# Properties predicted by machine learning for possibly hypothetical materials

With ML-r²SCAN, we obtain for B2 Rh1 Sc3 (#62) an E_f of -0.6 eV per atom.
Calculations on Al3 Cu1 Se5 (#1) with ML-HSE06+D3 yield an E_f of -0.9 eV per atom.